Estimates for ideal, clean interfaces

| formula | theory | remark | result |
|---|---|---|---|
| Fm-3m HfB12(111) on Pnma Cr3C(010) | ML-r2SCAN+rVV10 | - | work of separation (WoS) 6.9 J/m2 |
| C2/m SrBi2O4(100) on Pm-3m BaSnO3(100) | ML-r2SCAN+rVV10 | - | work of separation (WoS) 0.7 J/m2 |
| I4₁md TaP (001) grown on I4/mmm Y₂BiO₂ (001) | ML-r2SCAN+rVV10 | - | work of separation (WoS) 2.7 J/m2 |
| Pmmn TaNi₃ (100) grown on Pnma BaI₂ (101) | ML-r2SCAN+rVV10 | this method failed a lab check: work of separation | work of separation (WoS) 0.9 J/m2 |
| Cu3Au(111) on MgWO4(010) (wolframite structure) | ML-r2SCAN+rVV10 | this method failed a lab check: a work of adhesion's change between two substrates | interfacial cleavage energy 0.7 J/m2 |
| I41/amd Mo2N(100) on Fm-3m Ag(110) | ML-r2SCAN+rVV10 | - | work of separation (WoS) 2.3 J/m2 |
| Fm-3m Rh (110) grown on P6₃/mmc Ta₂GaC (0001) | ML-r2SCAN+rVV10 | - | work of separation (WoS) 6.2 J/m2 |
| interface between Ag (111) and Sr-terminated cubic perovskite-structured SrMoO₃ (001) | ML-r2SCAN+rVV10 | this method has passed no lab check, and failed one on pairs that react | interfacial cleavage energy 1.1 J/m2 |
| C2/c V₂Se₉ (110) grown on I-4 Cu₂ZnSnSe₄ (001) | ML-r2SCAN+rVV10 | - | work of separation (WoS) 0.6 J/m2 |
| Pnnm FeAs₂ (010) grown on I-42d CuAlSe₂ (103) | ML-r2SCAN+rVV10 | - | work of separation (WoS) 0.8 J/m2 |
| I4/m Ti5Se4(110) on P4/mbm Hf3Si2(100) | ML-r2SCAN+rVV10 | - | work of separation (WoS) 2.7 J/m2 |
| interface between Zn (0001) and rutile-structured SnO₂ (110) | ML-r2SCAN+rVV10 | this method failed a lab check: a work of adhesion's change between two substrates | interfacial cleavage energy 1.2 J/m2 |
| Pm-3m CoAl (110) grown on Pm-3m PrCd (100) | ML-r2SCAN+rVV10 | - | work of separation (WoS) 2.7 J/m2 |
| Pm-3n Nb3Ge(111) on P21/m PbTi3O7(001) | ML-r2SCAN+rVV10 | this method failed a lab check: work of separation | work of separation (WoS) 2.6 J/m2 |
| P-62m Pd₂Si (0001) grown on R-3m Sb₂Te₃ (0001) | ML-r2SCAN+rVV10 | this method failed a lab check: work of separation | work of separation (WoS) 1 J/m2 |
| P-3m1 PtSe₂ (0001) grown on P-3m1 CaCd₂As₂ (0001) | ML-r2SCAN+rVV10 | this method failed a lab check: work of separation | work of separation (WoS) 0.5 J/m2 |
| P4₂/mnm IrO₂ (101) grown on I4/mcm CoSn₂ (110) | ML-r2SCAN+rVV10 | - | work of separation (WoS) 2.4 J/m2 |
| Pm-3n Cr₃Si (100) grown on Pnma Sr₃SiO (010) | ML-r2SCAN+rVV10 | this method failed a lab check: work of separation | work of separation (WoS) 1.7 J/m2 |
| interface between Pd (111) and wurtzite-structured AlN (11−20) | ML-r2SCAN+rVV10 | this method failed its lab check | interfacial cleavage energy 2.3 J/m2 |
| R-3 CaSnO₃ (10-14) grown on P-4m2 AlGaAs₂ (100) [zincblende (110)] | ML-r2SCAN+rVV10 | - | work of separation (WoS) 1.8 J/m2 |
| interface between Cr (110) and Ru-terminated caesium chloride-structured RuSi (111) | ML-r2SCAN+rVV10 | this method has passed no lab check, and failed one on pairs that react | interfacial cleavage energy 4 J/m2 |
| Pb(001) on TiN(001) (rock salt structure) | ML-r2SCAN+rVV10 | this method has passed no lab check, and failed one on pairs that react | interfacial cleavage energy 0.8 J/m2 |
| Fm-3m Co (100) grown on F-43m GaAs (100) | ML-r2SCAN+rVV10 | this method failed a lab check: work of separation | work of separation (WoS) 2.5 J/m2 |
| Fm-3m Rb₂PbCl₆ (110) grown on Pnma ScAlO₃ (100) | ML-r2SCAN+rVV10 | - | work of separation (WoS) 0.4 J/m2 |
| Fm-3m Ni (110) grown on P4/mbm Mo₃B₂ (201) | ML-r2SCAN+rVV10 | - | work of separation (WoS) 4.8 J/m2 |
| Fm-3m Cu (111) grown on P6₃/mmc Ti₂GaC (0001) | ML-r2SCAN+rVV10 | - | work of separation (WoS) 4.3 J/m2 |
| Pm-3n V₃Si (110) grown on P6/mmm YGa₂ (10-11) | ML-r2SCAN+rVV10 | - | work of separation (WoS) 3.3 J/m2 |
| I4/mcm Ta₂B (001) grown on P6₃cm GdInO₃ (10-10) | ML-r2SCAN+rVV10 | this method failed a lab check: work of separation | work of separation (WoS) 2.6 J/m2 |
| P6₃/mmc Os (10-11) grown on P3₁21 GaPO₄ (0001) | ML-r2SCAN+rVV10 | this method failed a lab check: work of separation | work of separation (WoS) 2.1 J/m2 |
| P2₁/m Ir₄Si₅ (001) grown on Pbam PbZrO₃ (011) | ML-r2SCAN+rVV10 | this method failed a lab check: work of separation | work of separation (WoS) 2.3 J/m2 |
| Fm-3m Co (100) grown on R-3m KPrS₂ (10-14) | ML-r2SCAN+rVV10 | this method failed a lab check: work of separation | work of separation (WoS) 1.2 J/m2 |
| Pnma LaGaO₃ (100) grown on Fd-3m La₂Hf₂O₇ (110) | ML-r2SCAN+rVV10 | - | work of separation (WoS) 1 J/m2 |